Machine-learning estimates (not first-principles results):

When FeTi4(VO4)6 (P-1) is calculated with ML-HSE06 hybrid DFT, the estimated bandgap is 1.70 eV. We ran ML-HSE06+SOC on In0.625Al0.25Ga0.125As0.3125P0.6875/GaP, (001) orientation, at the in-plane lattice constant of InAs (remark: this method failed a lab check) and found that its conduction band offset (second layer relative to the first layer) is -0.23 eV. When Ta as a dilute alloying solute in bcc Cr is calculated with ML-r2SCAN meta-GGA, the solution enthalpy referenced to the pure solute element is 0.64 eV. We ran ML-HSE06+SOC on AlAs/Al0.625Ga0.375As0.5625P0.4375, (001) orientation, at the in-plane lattice constant of GaP (remark: this method failed a lab check) and found that its valence band offset (first layer relative to the second layer) is 0.05 eV. When CsRbTe2 (Pmc21) is calculated with ML-r2SCAN+rVV10, the bulk modulus K is 14.8 GPa. We ran ML-r2SCAN meta-GGA on the (0001) surface of LaGa2P3 (P3m1) and found that its E_surf is 0.55 J/m2. We ran ML-r2SCAN+rVV10 on amorphous zirconium zinc oxide (Zr0.83Zn0.17O1.83) (remark: a learned potential made the glass) and found that its formation energy is -3.42 eV per atom. We ran ML-r2SCAN meta-GGA on Co-Cr glass (16 at.% Cr, balance Co) (remark: a learned potential made the glass) and found that its mass per unit volume is 8.51 g/cc. When NaLi3TiS4 (P-43m) is calculated with ML-r2SCAN meta-GGA, the electron effective mass is 2.9 m₀. When O at the Cl position (O_Cl) in In2Ta3Cl9 (C2/m) (growth conditions most conducive to defect formation) is calculated with ML-r2SCAN+rVV10 with HSE06 band edges (remark: further charges may be stable), the midgap formation energy is 0.33 eV. We ran ML-r2SCAN meta-GGA on CaAu2O4 (I41/a) and found that its effective mass of holes is 4.1 m₀. We ran ML-r2SCAN+rVV10 with HSE06 band edges on Fd-3m ZnAl2O4(111) on Cmc21 Al4CO4(110) and found that its valence band offset (film relative to the substrate) is -0.69 eV.